Task: estimate the ML-DFT (r2SCAN) result for a neutral N vacancy in Ti3GeN2 in P63/mmc (N-rich).
Answer: E_f 3.39 eV

Task: estimate the ML-r2SCAN with HSE06 band edges result for substitutional N on the O site in NiBeO₂ in Cmcm, no. 63 (remark: further charges may be stable).
Answer: acceptor ionization energy (-/0) 1.60 eV

Task: estimate the ML-hybrid DFT (HSE06) result for HgSr₂TeO₆ in P2₁/c, no. 14.
Answer: predicted electronic band gap 2.40 eV

Task: estimate the ML-r2SCAN+U result for GaFeMnNi₃O₈ in Pca2₁, no. 29.
Answer: predicted electronic band gap 1.03 eV

Task: estimate the ML-DFT (r2SCAN) result for Ga₂Ge in Cmcm, no. 63.
Answer: ΔH_f 0.15 eV per atom

Task: estimate the ML-DFT (r2SCAN) result for AgZn₃Au₄ in Cm, no. 8.
Answer: intraband plasma energy at the r2SCAN level 7.68 eV

Task: estimate the ML-DD-r2SCANH with spin-orbit coupling result for FeZn₃Cs₃Fr₆F₁₈ in R3̄, no. 148.
Answer: predicted electronic band gap 7.55 eV

Q: What does ML-DFT (r2SCAN) give for NbBa₂N₃ in C2/c, no. 15?
A: The average linear thermal expansion coefficient at 300 K is 10.7 ×10⁻⁶ K⁻¹.

Task: estimate the ML-HSE06 + SOC result for AlP/Cd₀.₁₈₇₅Zn₀.₈₁₂₅S, coherently strained to (110)-oriented AlP (remark: this method failed a lab check).
Answer: conduction band offset (second layer relative to the first layer) 0.13 eV

Task: estimate the ML-r2SCAN+rVV10 result for Ag₂Ca₆S in P2₁/c, no. 14.
Answer: predicted electronic band gap 0.00 eV

Task: estimate the ML-DFT (r2SCAN) result for BaGa2Si2O8 in P-3.
Answer: shear elastic modulus 32.2 GPa

Task: estimate the ML-HSE06 on a learned potential's paths result for interstitial Zn diffusion in zinc aluminate (ZnAl₂O₄) in Imma, no. 74 (ion charge: 2, path: the easiest).
Answer: E_m 0.15 eV